Machine-learning estimates for known or invented materials

With ML-DFT (r2SCAN), we obtain for Sc3Zr4In (Amm2) a plasma frequency of 2.30 eV.
Calculations on monoclinic Ac16GaPC3N3 (C2/m) with ML-r2SCAN+rVV10 yield a plasma frequency of 1.73 eV.
Calculations on orthorhombic Mg10AlZnHg6Ge6 (Immm) with ML-DFT (r2SCAN) yield a plasma frequency of 4.71 eV.
With ML-DFT (r2SCAN), we obtain for Sc3NiB2Zn3 (P-62m) a plasma frequency of 3.65 eV.
With ML-DFT (r2SCAN), we obtain for Zr2GaP (P21/m) a plasma frequency of 3.02 eV.
Calculations on Zr3RhIrAuZn3 (P-6) with ML-DFT (r2SCAN) yield a plasma frequency of 3.37 eV.
With ML-DFT (r2SCAN), we obtain for monoclinic Ca3NiCu (P21/m) a plasma frequency of 3.04 eV.
Calculations on orthorhombic Sr3AgDy2O9 (Pmma) with ML-DFT (r2SCAN) yield a plasma frequency of 1.25 eV.
Calculations on Sc3NiAu2 (P4/mmm) with ML-DFT (r2SCAN) yield a plasma frequency of 5.55 eV.
With ML-DFT (r2SCAN), we obtain for hexagonal La12Y18Al5Si6Ni4 (P-62m) a plasma frequency of 1.45 eV.
Calculations on monoclinic Y2Co3 (C2/m) with ML-DFT (r2SCAN) yield a plasma frequency of 2.04 eV.
Calculations on tetragonal Rb4U3CrRh4Se12 (I4/mmm) with ML-r2SCAN+rVV10 yield a plasma frequency of 1.36 eV.
Calculations on trigonal LaMgAuZn (P-31m) with ML-DFT (r2SCAN) yield a plasma frequency of 4.00 eV.
With ML-DFT (r2SCAN), we obtain for tetragonal Ni3Pt13 (P4/mmm) a plasma frequency of 5.83 eV.
With ML-DFT (r2SCAN), we obtain for Mn4CoGe (Cmmm) a plasma frequency of 3.00 eV.
With ML-DFT (r2SCAN), we obtain for Hf3ScGa2N4 (Pmn21) a plasma frequency of 3.95 eV.
Calculations on AlV2O4 (I41/amd) with ML-DFT (r2SCAN) yield a plasma frequency of 1.42 eV.
Calculations on monoclinic Pa3In2Ga2 (C2/m) with ML-DFT (r2SCAN) yield a plasma frequency of 2.16 eV.
With ML-DFT (r2SCAN), we obtain for tetragonal Sc7Ti8MnCu8 (P-4m2) a plasma frequency of 2.21 eV.
Calculations on Sr2RhF2 (C2/m) with ML-DFT (r2SCAN) yield a plasma frequency of 1.89 eV.
With ML-DFT (r2SCAN), we obtain for hexagonal HoPt4B (P6/mmm) a r2SCAN plasma frequency of 4.37 eV.
Calculations on trigonal Hf2Zr2ScU2TiN2 (P3m1) with ML-DFT (r2SCAN) yield a plasma frequency of 2.00 eV.
Calculations on monoclinic Zr8PtCu2 (C2/m) with ML-DFT (r2SCAN) yield a plasma frequency of 2.38 eV.
With ML-DFT (r2SCAN), we obtain for monoclinic Mg3NiBi (P21/m) a plasma frequency of 3.63 eV.